Task: estimate the ML-HSE06 + spin-orbit coupling result for Hg$_{0.0625}$Mg$_{0.9375}$S/In$_{0.3125}$Ga$_{0.6875}$As$_{0.8125}$P$_{0.1875}$, coherently strained to (110)-oriented Ge (remark: this method failed a lab check).
Answer: barrier height for electrons going from Hg$_{0.0625}$Mg$_{0.9375}$S to In$_{0.3125}$Ga$_{0.6875}$As$_{0.8125}$P$_{0.1875}$ -0.37 eV

Task: estimate the ML-HSE06 + spin-orbit coupling result for Si$_{0.1875}$Ge$_{0.8125}$/ZnS$_{0.125}$Se$_{0.875}$, coherently strained to (110)-oriented Ge (remark: this method failed a lab check).
Answer: barrier height for electrons going from Si$_{0.1875}$Ge$_{0.8125}$ to ZnS$_{0.125}$Se$_{0.875}$ 0.01 eV

Task: estimate the ML-r2SCAN+rVV10 result for amorphous Zr63Hf31La6 oxide (remark: a learned potential made the glass).
Answer: formation energy per atom (E$_{form}$) -3.70 eV atom⁻¹

Q: What does ML-r2SCAN, quasi-harmonic to first order give for Ni3Ir [Pmmn]?
A: The average linear CTE at 300 K (r2SCAN) is 10.2 ×10⁻⁶ K⁻¹.

Task: estimate the ML-RPBE result for the (100) face of tetragonal PbPd$_6$U [P4/mmm].
Answer: ΔE_H (RPBE) -0.23 eV

Q: What does ML-HSE06 give for La$_{i}$ in orthorhombic LaMg$_2$N$_4$V [Pmn2$_1$] (remark: further charges may be stable)?
A: The (+1/0) thermodynamic transition level above the valence band edge is 2.76 eV.

Q: What does ML-r2SCAN give for amorphous Hf76Zr17Ta7 oxide (remark: a learned potential made the glass)?
A: The DC dielectric constant is 20.2.

Q: What does ML-r2SCAN+rVV10 give for monoclinic BeHfS$_5$Zr [P2$_1$/m]?
A: The predicted VBM–CBM gap is 1.12 eV.

Task: estimate the ML-HSE06 result for IrCo2Pd [P4/mmm].
Answer: predicted VBM–CBM gap 0.00 eV

Q: What does ML-r2SCAN give for the InIr/Al$_2$O$_3$ interface, with 7 interfacial O atoms per nm² (remark: a learned potential made the glass; this method failed a lab check)?
A: The effective work function (EWF) is 5.34 eV.

Q: What does ML-r2SCAN give for monoclinic Ir$_3$Pt$_3$V$_2$ [Pm]?
A: The predicted VBM–CBM gap is 0.00 eV.

Q: What does ML-r2SCANh give for tetragonal Fr$_3$O$_{15}$Re$_3$W [I4$_1$/a]?
A: The ε$_s$ is 5.78.

Task: estimate the ML-r2SCAN result for the (100) face of tetragonal CuPdTa [I4mm].
Answer: surface energy 2.43 J/m²

Task: estimate the ML-r2SCAN+rVV10 result for Sn(100) on SrO(001) (rock salt structure) (remark: this method failed a lab check).
Answer: interfacial work of separation 0.67 J/m²

Q: What does ML-r2SCAN+U give for monoclinic CaF$_6$NiZn [P2/c]?
A: The average electron effective mass is 7.5 m0.

Q: What does ML-r2SCAN give for tetragonal Cd$_2$Dy$_2$Ru [I4/mmm] (remark: 4f levels left out)?
A: The predicted VBM–CBM gap is 0.00 eV.